ML estimates for possibly hypothetical materials (not simulated directly):

Formula, Space group, System, Theory, Remark, Result
Ga4SiSnSb2TeAs2, I-42m, Cr at the Ga position, ML-r2SCAN+rVV10 with HSE06 band edges, further charges may be stable, charge-state transition level (-/0) referenced to the VBM 0.40 eV
Y2P, I4/mmm, -, ML-r2SCAN+rVV10, -, ωp 2.88 eV
LaRu2Ni9(10-14) surface, R-3, -, ML-r²SCAN, -, work function φ 3.97 eV
CuAc5S4, C2/m, -, ML-r²SCAN, -, ωp 2.48 eV
CaxPb1−xSnO3 (x = 0.5)/SrxPb1−xTiO3 (x = 0.5) on LaGaO3(001), -, -, an ML model of a dielectric-dependent hybrid with spin–orbit coupling, this method failed a lab check, Ev(Ca0.5Pb0.5SnO3) - Ev(Sr0.5Pb0.5TiO3) -0.34 eV
AgCdInS3, C222, "vacancy on the S sublattice, defect formation energy minimized over growth conditions", ML-r2SCAN with HSE06 band edges, further charges may be stable, energy of defect formation with the Fermi level at the gap centre 1.73 eV
Ta10MoB4C9, C2/m, -, ML-r²SCAN, -, ΔHf -0.64 eV per atom
glassy Hf13Ge44Te34Se9 (at.%), -, -, ML-r2SCAN+rVV10, a learned potential made the glass, material density 6.16 g/cm³
BaYAuSe3, Cmcm, -, ML-r2SCAN and r2SCAN+rVV10, -, electronic contribution to the dielectric constant 7.34
Bi2Se3 monolayer/RhTe2 interface, -, -, ML-r2SCAN+rVV10, -, energy per unit area to separate the interface into unrelaxed slabs 0.30 J/m^2
In0.75Al0.1875Ga0.0625As/In0.375Al0.625As0.75P0.25 on InP(110), -, -, ML-HSE06 with spin–orbit coupling, this method failed a lab check, Ec(In0.375Al0.625As0.75P0.25) - Ec(In0.75Al0.1875Ga0.0625As) 0.54 eV
NiWO4, P2/c, (121) surface, ML-r²SCAN, -, ionisation energy 7.09 eV
CaDy2O4, Pnma, -, ML-r²SCAN, -, electron effective mass 0.83 mₑ
a-Y0.7Mg0.3O1.35/InGaSb2, -, -, ML-r2SCAN with hybrid band edges, a learned potential made the glass; this method failed a lab check, electron tunneling barrier 2.73 eV
amorphous Ti37Nb25Zr19Sr19 oxide, -, -, ML-r2SCAN+rVV10, a learned potential made the glass, material density 4.54 g/cm³
Y2HfN3(100) surface, Fddd, -, ML-r²SCAN, -, work function φ 1.56 eV
La2In3Ag12Au2, Pmmm, -, ML-r²SCAN, -, B0 87 GPa
Re, P63/mmc, dilute Pt solute, ML-r²SCAN, -, enthalpy of solution from the pure element -0.38 eV
Ba2LaPa3OsO14, Fm-3m, -, ML-HSE, -, predicted band gap Eg 1.16 eV
glassy Ag26Sn13Te61 (at.%), -, -, ML-r2SCAN+rVV10, a learned potential made the glass, formation energy E_f -0.01 eV per atom
S13H7F4N, P21, -, ML-HSE, -, predicted band gap Eg 3.55 eV
Pt2CuZn3, P-3m1, -, ML-r²SCAN, -, ωp 6.96 eV
Ru(0001)/zinc blende-structured SiC(110), -, -, ML-r2SCAN+rVV10 with HSE06 band edges, -, φBn 0.75 eV
NaBa3PdO6, R-3c, -, ML-HSE, -, predicted band gap Eg 0.00 eV